compound & symmetry & system & theory & volumetric specific heat at constant volume [MJ/(m³ K)] \\
\hline
In$_2$MgO$_6$Ti & P2$_1$/c, monoclinic & T/K = 300 & ML-r²SCAN & 2.9 \\
O$_5$SrTi$_2$ & Pnma, orthorhombic & T/K = 300 & ML-r²SCAN & 2.4 \\
Mg$_2$O$_4$Sn & C2/m, monoclinic & T/K = 300 & ML-r²SCAN & 2.5 \\
Ba$_3$O$_6$Tc & C2/m, monoclinic & T/K = 300 & ML-r²SCAN & 2.1 \\
B$_2$Cu$_2$O$_6$Sr & I$\bar{4}$2m, tetragonal & T/K = 300 & ML-r2SCAN+U & 2.2 \\
BaP2TeO8 & R32 & at 300 K & ML-r²SCAN & 2.0 \\
Li$_2$O$_{11}$Sn$_4$Zn$_2$ & P$\bar{1}$, triclinic & T/K = 300 & ML-r²SCAN & 2.6 \\
InRuO4 & Cmcm & at 300 K & ML-r2SCAN+U & 2.5 \\
Mg$_4$Mo$_3$O$_{12}$ & Pnma, orthorhombic & T/K = 300 & ML-r2SCAN+U & 2.5 \\
PaPdRbS$_3$ & Cmcm, orthorhombic & T/K = 300 & ML-r2SCAN+rVV10 & 1.6 \\
MgMn$_3$Te$_4$ & P$\bar{4}$m2, tetragonal & T/K = 300 & ML-r2SCAN+rVV10 & 1.3 \\
CdGaOP & R3m, rhombohedral & T/K = 300 & ML-r2SCAN+rVV10 & 2.0 \\
CdCu$_6$NiO$_8$ & P4/mmm, tetragonal & T/K = 300 & ML-r²SCAN & 3.1 \\
Cu$_3$HNa$_6$O$_{12}$Pu$_2$ & Fdd2, orthorhombic & T/K = 300 & ML-r2SCAN+U & 2.7 \\
Ba$_4$CaCrGe$_2$O$_{12}$ & R3m, rhombohedral & T/K = 300 & ML-r2SCAN+U & 2.2 \\
Cs$_3$HgIn$_3$S$_{11}$Sr$_3$Zn & C2, monoclinic & T/K = 300 & ML-r2SCAN+rVV10 & 1.3 \\
K4SnAs2F14 & P-1 & at 300 K & ML-r²SCAN & 2.2 \\
CoO$_7$SeW & Pbcm, orthorhombic & T/K = 300 & ML-r2SCAN+U & 2.3 \\
In$_2$N$_4$SiZn & I$\bar{4}$2m, tetragonal & T/K = 300 & ML-r²SCAN & 2.3 \\
Ga$_2$MnO$_4$ & I4$_1$/amd, tetragonal & T/K = 300 & ML-r2SCAN+U & 2.9 \\
Cs1 Er1 Se3 Zn1 & #63 & T/K = 300 & ML-r2SCAN+rVV10 & 1.4 \\
NaCuCdSiTe4 & I-4 & at 300 K & ML-r2SCAN+rVV10 & 1.3 \\
Ga2Al2La2O9 & Pbam & at 300 K & ML-r²SCAN & 2.6 \\
Ac$_2$O$_6$Te & P4$_2$/mnm, tetragonal & T/K = 300 & ML-r²SCAN & 2.0 \\
O$_6$SiZr$_2$ & P2/c, monoclinic & T/K = 300 & ML-r²SCAN & 2.6 \\
Au3BiS3 & R3c & at 300 K & ML-r²SCAN & 1.6 \\
AsEuO$_6$Sr & P312, trigonal & T/K = 300 & ML-r²SCAN & 2.4 \\
As$_2$CoO$_7$Sr & P2$_1$/c, monoclinic & T/K = 300 & ML-r2SCAN+U & 2.2 \\
Y4MgTe7 & Pca21 & at 300 K & ML-r²SCAN & 1.3 \\
ZnSc2S4 & Fd-3m & at 300 K & ML-r²SCAN & 1.8 \\
FeO$_4$YZn & Imma, orthorhombic & T/K = 300 & ML-r2SCAN+U & 2.7 \\
Mg2CuSi2O7 & P-421m & at 300 K & ML-r²SCAN & 2.4 \\